Estimates, from a fitted model

# ML-estimated E_g [electronvolts]; ML-estimated room-temperature thermal conductivity [W/mK]; ML-estimated highest optical mode frequency [cm⁻¹]
Ga1.96Ag0.04SnPbSe6 1.69 0.65 275
LiZn2SiP3 1.96 4.61 487
Cd2.88Cu0.12As2 0.49 1.42 226
Cmcm CsMgFeSe3 1.13 1.15 323
Ga1.01Ag1.1Te1.9 1.24 1.63 207
Hg0.85Cd0.15Te 0.14 0.86 154
Ag2GeSn0.56Si0.44S4 2.16 0.301 519
Ti0.99Pt0.01O2 3.13 7.7 826
Mn2AlNO2 2.97 5.1 741
Mg0.25Ca0.75Cl2 7.36 1.90 306
InNa0.02Ag0.98Mo2O8 2.77 1.71 911
BaYBTe4 1.34 0.84 565
P6_3mc AlSb0.05N0.95 4.38 31.3 784
C2/c LiSn2Pd3O6 1.26 14.9 745
Nb3CdAs3SeS3 0.73 2.06 410
Rb3Cs4B7O14 5.62 1.37 1501